Estimates, from a fitted model

Product: InTi intermetallic
ML-estimated elastic constant C11: 182 GPa

The ML-estimated second-order elastic constant C11 of Gd₂W₀.₁Re₀.₉ intermetallic (room temperature) is 108 gigapascals.